Estimates, from a fitted model

Columns: ML-estimated band gap [eV]; ML-estimated thermal conductivity [W/(cm K)]; ML-estimated highest phonon frequency ω_max [cm⁻¹]; ML-estimated formation enthalpy per atom [eV/atom]
YPSe2O2: 3.0 0.0299 964 -2.10
NaYAs2O7: 5.1 0.0266 983 -2.27
LaSmSb2O8: 3.9 0.0327 746 -2.66
Sr4Te7: 1.2 0.0126 168 -1.39
CdSi0.98Ge0.02P2: 2.2 0.120 494 -0.28
P21/c ZnAu1.6Rh0.4F8: 2.6 0.0139 614 -1.59
TeF6: 6.9 0.0191 734 -2.07
P2Co3Ge3O12: 3.4 0.0282 1037 -1.85
Ca2NiSO6: 4.2 0.0297 1108 -2.42
Sb1.98Ni0.02S3: 1.7 0.0118 332 -0.28
Sm2(CN2)3: 3.6 0.0413 2143 -0.81
CuAs0.9In0.1S: 1.1 0.0150 371 -0.24
Sn0.92Ba0.08S: 1.3 0.0076 277 -0.63
Y2FeS4: 1.6 0.0223 365 -1.83
SrDy6O15: 4.5 0.0191 798 -3.10
Ba13Si6Ge8As22: 1.0 0.0152 401 -0.76
La6.23Rb3Na4B0.77O14: 4.7 0.0123 775 -2.93
Sr2NiO2.85S0.15F: 3.2 0.0242 796 -2.78
CdBrCl: 5.0 0.0128 222 -1.23
Ga1.8Sb0.2S0.3: 0.9 0.064 278 -0.21
Ti0.9Ge0.1O2: 3.2 0.0409 850 -3.14
Mn2As2Se5: 1.5 0.0313 275 -0.46
Tb0.9Lu2.1Mg0.5SiS7: 2.7 0.0109 527 -1.86
Si2Ag3Tl13Se12: 1.3 0.00244 365 -0.38
Mn0.08Pb0.92Se: 0.34 0.0121 61.3 -0.51
AlCuGeS4: 2.6 0.0218 449 -0.77
ordered AlAgSe0.5S1.5: 3.1 0.0063 449 -0.87
I4/mmm Na2HgO1.96S0.04: 2.7 0.0302 636 -1.23
Ca0.9Cd0.1CuTeF: 2.5 0.0137 309 -1.92
TlScTe3: 0.36 0.0092 226 -0.78
Pnma As0.8S3Sb0.2Sr0.5: 2.3 0.0111 449 -0.62
In4SiTeAs2: 0.73 0.0218 385 -0.23